Learned estimates of DFT results for materials that may not exist (not first-principles results)

Calculations on the Sc3NbBe4Si4(0001) surface (P-3m1) with ML-r²SCAN yield a workfunction of 3.09 eV.

With ML-r²SCAN, we obtain for the (102) surface of Cr7N (P4/mmm) a workfunction of 4.10 eV.